# Surrogate-model predictions (not simulated directly)

When CuPbF4 in C2/c is calculated with ML-r2SCAN+U, the ν is 0.326. We ran ML-DFT-r2SCAN on V4Pt5Nb intermetallic in P4/mmm and found that its ν is 0.257. When Cr3Ag25RhBr36F12 in R-3 is calculated with ML-DFT-r2SCAN, the ν is 0.380. When Ca2InCo7Sn5 in R-3m is calculated with ML-DFT-r2SCAN, the ν is 0.247. We ran ML-DFT-r2SCAN on Hf4AgSi4 (hafnium silver silicide) in C2/m and found that its ν is 0.249. We ran ML-DFT-r2SCAN on YMgPdS4 (yttrium magnesium palladium sulfide) in Imma and found that its ν is 0.369. We ran ML-r2SCAN+rVV10 on LiYMg2S4 in P2/m and found that its ν is 0.231. When La2Ir7PdRh10 intermetallic in P4/mmm is calculated with ML-DFT-r2SCAN, the ν is 0.297. We ran ML-r2SCAN+rVV10 on Y2Ti2In5Ir intermetallic in R3m and found that its ν is 0.286. When Ni2GeTe5 in R-3m is calculated with ML-r2SCAN+rVV10, the ν is 0.328. We ran ML-DFT-r2SCAN on Ba3Ti4Ge2P6O30 in P-1 and found that its ν is 0.231. We ran ML-DFT-r2SCAN on Mo5Si2 (molybdenum silicide) in I-4m2 and found that its ν is 0.289. We ran ML-DFT-r2SCAN on SrNaRu intermetallic in P63mc and found that its ν is 0.301. We ran ML-r2SCAN+U on Ca3Ta2VO9 (calcium tantalum vanadium oxide) in P-3m1 and found that its ν is 0.275. We ran ML-r2SCAN+rVV10 on Tb4AlTe4C2N2 in P-1 and found that its ν is 0.269. We ran ML-DFT-r2SCAN on FeIr7 intermetallic in Fm-3m and found that its ν is 0.248.